Compound	Symmetry	Functional	Mean electron effective mass [m_e]
Se3H9NLaSi	P21/c	ML-r2SCAN+rVV10	3.9
La3AsS6	Cmc21	ML-r2SCAN+rVV10	1.81
FeGaZnNaAsO3	Pnnm	ML-r2SCAN+rVV10, without spin-orbit coupling, over all directions	2.76
In27Ca3AsP28	P21	ML-r2SCAN+rVV10	0.112